Estimated by a model fitted to DFT

[surrogate r²SCAN+rVV10] tetragonal Mn2Au(001) on an ε-Cu15Si4(100) substrate: W_sep = 2.94 J/m^2
[surrogate r²SCAN+rVV10] cubic Fe(100) on a body-centered cubic Ta(100) substrate: W_sep = 4.3 J/m^2
[surrogate r²SCAN+rVV10] hexagonal La(0001) on a hexagonal Ti2InN(0001) substrate: W_sep = 2.77 J/m^2
[surrogate r²SCAN+rVV10] cubic Fe(110) on an orthorhombic CuSbS2(100) substrate (remark: this method failed a lab check: work of separation): W_sep = 2.64 J/m^2
[surrogate r²SCAN+rVV10] hexagonal MoN(10-10) on a hexagonal Zr3Al3C5(0001) substrate: W_sep = 2.98 J/m^2
[surrogate r²SCAN+rVV10] Fdd2 PtF4(010) on Fm-3m AgCl(100): W_sep = 0.73 J/m^2
[surrogate r²SCAN+rVV10] orthorhombic Pt2Ge3(100) on a hexagonal Tc(0001) substrate: W_sep = 3.32 J/m^2
[surrogate r²SCAN+rVV10] P-3m1 Nd2O2Se(01-11) on R-3m RbDyS2(10-11): W_sep = 0.88 J/m^2
[surrogate r²SCAN+rVV10] Pu2C3-type Y2C3(100) on a ReO3-type UO3(100) substrate (remark: this method failed a lab check: work of separation): W_sep = 3.04 J/m^2
[surrogate r²SCAN+rVV10] Pnma IrGe(001) on Fm-3m ZrN(100): W_sep = 2.08 J/m^2
[surrogate r²SCAN+rVV10] α-Co2Si(001) on a monoclinic CoGe(100) substrate: W_sep = 4.69 J/m^2
[surrogate r²SCAN+rVV10] monoclinic CuAl(001) on a skutterudite IrAs3(100) substrate (remark: this method failed a lab check: work of separation): W_sep = 2.07 J/m^2
[surrogate r²SCAN+rVV10] rock-salt ThGe(100) on a monoclinic Y2Si2O7(110) substrate (remark: this method failed a lab check: work of separation): W_sep = 0.93 J/m^2
[surrogate r²SCAN+rVV10] t-HfO2(001) on a hexagonal AlN(10-10) substrate: W_sep = 2.32 J/m^2
[surrogate r²SCAN+rVV10] full-Heusler Co2MnGe(110) on a rhombohedral NaHF2(01-12) substrate (remark: this method failed a lab check: work of separation): W_sep = 0.49 J/m^2
[surrogate r²SCAN+rVV10] hexagonal SrPd5(0001) on a cubic KBr(100) substrate (remark: this method failed a lab check: work of separation): W_sep = 0.68 J/m^2
[surrogate r²SCAN+rVV10] tetragonal ZnGeP2(100) on a cubic MgS(100) substrate: W_sep = 0.44 J/m^2
[surrogate r²SCAN+rVV10] H-phase Ti2AlN(0001) on a cubic BeSe(110) substrate (remark: this method failed a lab check: work of separation): W_sep = 2.36 J/m^2
[surrogate r²SCAN+rVV10] hexagonal TiSe(10-10) on a tetragonal Y2Ge2O7(001) substrate (remark: this method failed a lab check: work of separation): W_sep = 1.13 J/m^2
[surrogate r²SCAN+rVV10] cubic LiZn(100) on a trigonal CaMg2N2(0001) substrate (remark: this method failed a lab check: work of separation): W_sep = 1.09 J/m^2
[surrogate r²SCAN+rVV10] orthorhombic ScGe(010) on a cubic InP(111)B substrate (remark: this method failed a lab check: work of separation): W_sep = 1.73 J/m^2
[surrogate r²SCAN+rVV10] I4/mmm OsAl2(101) on P63/mmc WSe2(0001): W_sep = 0.6 J/m^2
[surrogate r²SCAN+rVV10] hexagonal Zr3Al3C5(0001) on an inverse perovskite Ti3AlN(110) substrate: W_sep = 3.32 J/m^2
[surrogate r²SCAN+rVV10] cubic NaCl(110) on an orthorhombic CaTiO3(100) substrate: W_sep = 0.86 J/m^2
[surrogate r²SCAN+rVV10] C2/c Ta6S(001) on Pnma ZrGe(010): W_sep = 4.08 J/m^2
[surrogate r²SCAN+rVV10] rhombohedral NiS(11-20) on a cubic GaN(110) substrate (remark: this method failed a lab check: work of separation): W_sep = 1.04 J/m^2
[surrogate r²SCAN+rVV10] tetragonal WSi2(001) on an orthorhombic SrGa2Te4(010) substrate (remark: this method failed a lab check: work of separation): W_sep = 0.67 J/m^2
[surrogate r²SCAN+rVV10] N-ended antiperovskite-type Ti3AlN(001)–Co(0001) interface (remark: this method has passed no lab check, and failed one on pairs that react): W_sep = 3.48 J/m^2
[surrogate r²SCAN+rVV10] cubic ScS(100) on a triclinic Nb2Se9(001) substrate (remark: this method failed a lab check: work of separation): W_sep = 1.08 J/m^2
[surrogate r²SCAN+rVV10] Si-ended A15-type Mo3Si(110)–Rh(001) interface (remark: this method has passed no lab check, and failed one on pairs that react): W_sep = 4.98 J/m^2
[surrogate r²SCAN+rVV10] I41/amd Sn(101) on I-42d CdSnP2(101) (remark: this method failed a lab check: work of separation): W_sep = 1.01 J/m^2
[surrogate r²SCAN+rVV10] orthorhombic MoP2(111) on an orthorhombic Si2N2O(100) substrate (remark: this method failed a lab check: work of separation): W_sep = 2.17 J/m^2